# ML estimates

formula & space group & system & theory & ionization potential [eV] \\
\hline
RbBiMo2O8 & P-3m1 & (10-11) surface & ML-r²SCAN & 6.75 \\
Sr4Pd2TeSe12 (001) & C2/m, no. 12 & - & ML-r²SCAN & 5.09 \\
calcium metaniobate (CaNb2O6) & C2/m, no. 12 & (10-1)-oriented surface & ML-r²SCAN & 7.07 \\
Na6Mn2ON2S (010) & Pc, no. 7 & - & ML-r²SCAN & 2.02 \\
SrGe5S11 (011) & P21/c, no. 14 & - & ML-r²SCAN & 5.94 \\
Be7ZrN6 (0001) & R-3m, no. 166 & - & ML-r²SCAN & 4.43 \\
Ag2GeSeTe2 (100) & Cmc21, no. 36 & - & ML-r2SCAN+rVV10 & 5.15 \\
CaMnSe2 (0001) & R-3m, no. 166 & - & ML-r2SCAN+rVV10 & 5.20 \\
AsAcBa2O6 (010) & Pmc21, no. 26 & - & ML-r²SCAN & 4.70 \\
K3CaY3Te7 (11-20) & R3m, no. 160 & - & ML-r2SCAN+rVV10 & 4.51 \\
Fr2NaGaF6 (01-18) & R-3m, no. 166 & - & ML-r²SCAN & 7.08 \\
Li10Ca2O7 & P-3m1 & (11-20) surface & ML-r²SCAN & 4.07 \\
AlTiTaO6 & P42nm & (110) surface & ML-r2SCAN+rVV10 & 7.86 \\
Cs2MgF4 (011) & Pbam, no. 55 & - & ML-r²SCAN & 6.05 \\
AgCrMo2O8 (0001) & P-3m1, no. 164 & - & ML-r2SCAN+rVV10 & 6.40 \\
K4NaLiP18 (012) & P1, no. 1 & - & ML-r2SCAN+rVV10 & 4.37 \\